Surrogate-model predictions

Crystal; Symmetry; Case; Method; Result
CdTe; -; interstitial Ta carrying total charge +5, zinc-blende; estimated r2SCAN; migration enthalpy 1.65 eV
GaN; P63mc; interstitial W [+1], wurtzite; estimated HSE06; migration barrier 1.25 eV
YOF; -; Lu_Y–V_Y complex with charge -3, rhombohedral; estimated HSE06; migration enthalpy 3.16 eV
HfO2; Pca21; mobile interstitial Sr in charge state +2, polar orthorhombic; ML-estimated HSE06; migration barrier 2 eV
wurtzite ZnO; -; interstitial As carrying total charge +1; ML-estimated r2SCAN; migration energy 0.82 eV
rhombohedral LaAlO3; -; interstitial As atom with charge -1; ML-predicted r2SCAN; energy barrier for diffusion (excluding formation) 1.04 eV
GeO2; P42/mnm; vanadium migration by the interstitial mechanism, rutile, charge +2; surrogate r2SCAN; migration barrier 1.18 eV
fcc Ni; -; S_Ni with a neighbouring V_Ni; surrogate r2SCAN; energy barrier for diffusion (excluding formation) 1.1 eV
WSe2; P63/mmc; Mo_int in the +2 charge state, bulk 2H; ML-r2SCAN; migration enthalpy 1.35 eV
SnO2; P42/mnm; Mn migration by the interstitial mechanism, rutile, charge 0; estimated HSE06; diffusion barrier 0.3 eV
YF3; Pnma; interstitial Cu atom in charge state +2, orthorhombic; ML-estimated r2SCAN; migration barrier 1.54 eV
Si2N2O; -; Co atom at an interstitial site, q = +2, orthorhombic; ML-r2SCAN; kinetic barrier to long-range diffusion 0.44 eV
bcc Ta; -; B_Ta–V_Ta pair; surrogate r2SCAN; energy barrier for diffusion (excluding formation) 1.15 eV
Si; -; substitutional In on the Si sublattice diffusing with a Si vacancy [+1], diamond-cubic; surrogate HSE06; migration barrier 2.23 eV
cubic BN; -; Na substituting B and migrating via a B vacancy with charge -5; surrogate HSE06; migration energy 3.31 eV
anatase TiO2; -; interstitially diffusing Hf in charge state +2; ML-estimated HSE06; migration barrier 1.82 eV